Properties predicted by machine learning for known or invented materials

Calculations on a largely disordered ReY gate electrode on a-ZrO₂, with 7 O/nm² at the interface with ML-DFT (r2SCAN) (remark: a learned potential made the glass; this method failed a lab check) yield a WF_eff of 3.45 eV.